Surrogate-model predictions

TiSi2(010) [Cmcm]/rhombohedral InSe(0001) interface
functional: ML-predicted r2SCAN+rVV10
remark: this method failed a lab check: work of separation
work of separation: 1.05 J/m²

I4/mcm CuAl2(211) on Pm-3m NbRh3(110)
functional: ML-predicted r2SCAN+rVV10
work of separation: 4.93 J/m²

Sr(001)/NiSi(210) (MnP type)
functional: ML-predicted r2SCAN+rVV10
remark: this method has passed no lab check, and failed one on pairs that react
work of separation: 2.23 J/m²

monoclinic TaSe3(10-2)/monoclinic HfS3(001) interface
functional: ML-predicted r2SCAN+rVV10
remark: this method failed a lab check: work of separation
work of separation: 0.2 J/m²